# Machine-learning estimates for materials that may not exist (not calculations)

Gd2SnTe (space group I-4, tetragonal) by ML-r²SCAN+rVV10 => (ρλ)_max (worst transport axis) 124 ×10⁻¹⁶ Ω m²
La2ZrPdN (space group P4/mmm, tetragonal) by ML-r²SCAN => (ρλ)_max (worst transport axis) 17.4 ×10⁻¹⁶ Ω m²
FeCo4Ir (space group C2/m, monoclinic) by ML-r²SCAN => (ρλ)_max (worst transport axis) 10.7 ×10⁻¹⁶ Ω m²
Sr4Cu3Zn (space group Pmm2, orthorhombic) by ML-r²SCAN => (ρλ)_max (worst transport axis) 33.4 ×10⁻¹⁶ Ω m²
PuMg2Sc2Sb3N (space group Pmmm, orthorhombic) by ML-r²SCAN+rVV10 => (ρλ)_max (worst transport axis) 254 ×10⁻¹⁶ Ω m²
Ca3AgIn2 (space group P4/mmm) by ML-r²SCAN => (ρλ)_max (worst transport axis) 15.4 ×10⁻¹⁶ Ω m²
Ti4Nb4Al (space group Fmmm) by ML-r²SCAN => (ρλ)_max (worst transport axis) 20.2 ×10⁻¹⁶ Ω m²
Sr6Au3O (space group Cmc2_1, orthorhombic) by ML-r²SCAN => (ρλ)_max (worst transport axis) 60 ×10⁻¹⁶ Ω m²
Pa2TaNi5Pt2 (space group I4mm, tetragonal) by ML-r²SCAN => (ρλ)_max (worst transport axis) 35.3 ×10⁻¹⁶ Ω m²
Ti2Ir2Au (space group P4/mbm, tetragonal) by ML-r²SCAN => (ρλ)_max (worst transport axis) 16.1 ×10⁻¹⁶ Ω m²
Pd5TlTe (space group P4/mmm, tetragonal) by ML-r²SCAN+rVV10 => (ρλ)_max (worst transport axis) 19.6 ×10⁻¹⁶ Ω m²
Sc2RuP (space group Amm2) by ML-r²SCAN => (ρλ)_max (worst transport axis) 31.5 ×10⁻¹⁶ Ω m²